Estimates, from a fitted model

For each compound: ML-estimated fundamental gap [electron-volts]; ML-estimated Debye temperature Θ_D [kelvins]; ML-estimated average atomic volume [Å³ per atom]; ML-estimated formation enthalpy [eV/atom]
LiHoSe0.08S1.92, 3.37, 314, 20.6, -2.08
Ag11KO16P4, 2.67, 224, 14.09, -1.38
RbLu5Zn4Se12, 2.09, 200, 25.5, -1.56
ZnO0.8S0.2, 2.90, 394, 13.46, -1.64
SnS0.79Se1.21 (P-3m1), 1.49, 195, 24.6, -0.47
TiCo0.67Ni0.33O3, 2.22, 570, 10.33, -2.49
Na2Si2Zn3S8, 3.72, 294, 21.6, -1.08
Zn1.1Ga1.65Gd0.15Ge0.1O4, 4.46, 502, 11.08, -2.23
CsTlSe2, 1.67, 122, 34.8, -0.77
TlSb0.2As0.8H2F10, 5.14, 177, 13.26, -1.94
NiAs0.15P0.85S3 (C2/m), 1.61, 246, 19.09, -0.41
K2NaFeCl6, 2.20, 228, 25.5, -1.79
HfTe0.6Se1.4 (P-3m1), 0.65, 185, 26.4, -1.33
Pr5Al3Co2O15, 2.58, 536, 10.93, -3.23
Sr0.99Dy0.01Al12O19, 7.58, 851, 9.28, -3.48
InAs0.17Sb0.83, 0.12, 211, 33.0, -0.16